Calculated results with some random noise added

{"compound": "3C-SiC", "system": "B replacing a C atom next to B in place of one C atom", "method": "approximate HSE06", "remark": "at or just beyond a band edge in HSE06", "transition level for +4/+1 relative to the VBM [eV]": 0.2}
{"compound": "polar orthorhombic HfO2", "system": "Al_Hf-Ta_Hf pair", "method": "approximate HSE06", "remark": "some electrons of Al_Hf–Ta_Hf(-3) may be the host's own; some electrons of Al_Hf–Ta_Hf(-4) may be the host's own; Al_Hf–Ta_Hf(-4) may not be converged", "thermodynamic -3/-4 level above the valence band [eV]": 4.79}